Estimates, from a fitted model

In Tl6Te2As3 the ML-estimated Debye temperature Θ_D is 54 K at room temperature.
In Mo2Dy2C3 the ML-estimated highest optical phonon frequency is 758 cm⁻¹ at room temperature.
In DyKSe2 the ML-estimated forbidden gap is 3.43 eV at room temperature.
In Ga0.1TePb0.9 the ML-estimated forbidden gap is 0.25 eV at room temperature.